Estimated by a model fitted to DFT

According to surrogate r2SCAN+rVV10, Pm-3m ZrRh3(111) on P63/mmc Ru2B3(10-12) has an ideal work of separation (W_sep) of 5 J/m2.

According to surrogate r2SCAN+rVV10, TaN(100) (Fm-3m)/HfIr3(100) (Pm-3m) has an ideal work of separation (W_sep) of 4.6 J/m2.

According to surrogate r2SCAN+rVV10, Ta4N5(001) (I4/m)/CdS(11-20) (P6_3mc) (remark: this method failed a lab check: work of separation) has an ideal work of separation (W_sep) of 1.2 J/m2.

At the surrogate r2SCAN+rVV10 level, TaNi3(001) (Pmmn)/YSF(0001) (P6_3/mmc) (remark: this method failed a lab check: work of separation) shows an ideal work of separation (W_sep) of 0.7 J/m2.